A machine-learned model estimated all of the following values to approximate the stated functional; they are not calculations or measurements. Some random noise has been added.

Q: What is the estimated HSE06 binding energy (positive if they attract) (between neutral defects) for Cr on Ge's site next to Ni on Ge's site in zinc-blende SiGe (F-43m, an ordered alloy)? A: 0.3 eV.
With the estimated r2SCAN functional, the bulk-to-interface transfer energy (dopant energy at the best interface site minus that in the semiconductor) for the Ti_i defect at the interface that Si(110) forms with PtGe2 (remark: an idealized interface) works out to -2.1 eV.
Using estimated r2SCAN, we find that the film-substrate work of separation (including relaxation, with the impurity remaining on the surface where it is more stable) for CrB-type TaB(111) covered first with chromium at a coverage of 2/3 ML and then with Ru(0001) (remark: not checked against measurements) is about 5.0 J/m².
Turning to the Si–Zr complex (Si$_{S}$–Zr$_{i}$) in 2H-MoS$_2$ (P6$_3$/mmc, #194), the estimated HSE06 E$_{bind}$ (neutral pair from neutral constituents, positive = bound) amounts to 2.2 eV.
The energy of segregation (dopant at the optimal interface site minus dopant in the semiconductor) that estimated r2SCAN assigns to the sulfur-on-Si substitution at the interface of Si3Ge(001) with an overlayer of amorphous Ta0.8B0.2O2.3 (remark: an idealized interface; a learned potential made the glass) is -1.5 eV.
Q: What is the estimated HSE06 neutral-state binding energy for silicon at a site normally held by Mo immediately neighbouring an empty Se lattice site in MoSe2 monolayer? A: about 2.5 eV.
In this work, the interface segregation energy (lowest-energy interface site minus semiconductor bulk site) for a substitutional nitrogen atom at the Ni3Ge (Cu3Au type)/Si(111) interface (remark: an idealized interface) at the estimated r2SCAN level is about -2.0 eV.
Estimated binding energy (neutral pair from neutral constituents, isolated defects minus complex) for the complex formed by niobium at the silicon position and vanadium at the germanium position in zincblende SiGe (F-43m, alloy in an ordered configuration) (estimated HSE06): about 1.44 eV.
The predicted work of separation (relaxed separated slabs minus the joined interface, per unit area, with the impurity on its preferred side) for V(110) on bixbyite-type Y2O3(110) with oxygen at 6.3 atoms per nm² between them (remark: this method failed a lab check: a work of adhesion's change between two substrates), using estimated r²SCAN+rVV10, is 1.7 J/m².
The estimated r2SCAN value of the work of separation (relaxed, with the impurity staying on whichever surface gives the lower energy) for the NiAl(110)-on-anti-CdI2-type Ta2C(01-12) interface carrying 13.3 atoms of magnesium per square nanometre (remark: not checked against measurements) is 1.62 J/m².
For reference, the estimated r²SCAN+rVV10 separation energy per unit area (after relaxation, impurity kept on the side that minimizes the energy) for an interface holding oxygen at 0.44 monolayer coverage between TiAl(101) and olivine-type BeAl2O4(101) (remark: this method failed a lab check: a work of adhesion's change between two substrates) is 2.1 J/m².
Estimated HSE06 puts the association energy (positive if bound) for neutral defects for interstitial N next to interstitial Ta in zinc-blende SiGe (F-43m, an ordered alloy) at 1.9 eV.
The estimated HSE06 value of the pair binding strength (energy by which the neutral pair lies below its separate neutral constituents) for the nearest-neighbour configuration of the fluorine adatom and the molybdenum adatom in MoSe2 monolayer is 2.8 eV.
With estimated r²SCAN+rVV10, the work of separation (relaxed separated slabs minus the joined interface, per unit area, with the impurity on its preferred side) for a film of In(101) on rutile-type RuO2(110) with oxygen at 4.1 atoms per nm² at the interface (remark: this method has passed no lab check, and failed one on pairs that react) is about 1.99 J/m².
